Estimates, from a fitted model

Table. ML-estimated linear coefficient of thermal expansion [10⁻⁶/K].
In₄C₃ = 10.3
Cr2TeN6 = 10.8
PdPt3 = 9.5
Ba₃Be₂S₅ = 14.2
NaYb₀.₉Y₀.₁F₄ = 16.7
Rb₃Na(WO₄)₂ = 30.0
Y₇As₃O₁₈ (#1) = 7.2
Ho₂Ti₂S₇ = 13.6
Na₂GeS₃ = 21.0
K₂ZrMg₉W₃N₁₄ = 8.7
sodium orthotantalate (Na₃TaO₄) = 22.6
AgMn₂InSe₄ = 5.0
Re₀.₃₁Os₀.₆₉ = 5.1
P₄Co = 7.7
Cs₂CuPdO₄ = 19.8
Ni₀.₁Zn₀.₉O = 5.6